Machine-learning estimates, not calculations

Calculations on Pnma SrCO3(001) on I-42d CuGaS2(101) with surrogate r²SCAN+rVV10 yield an interface separation energy of 0.48 J m⁻².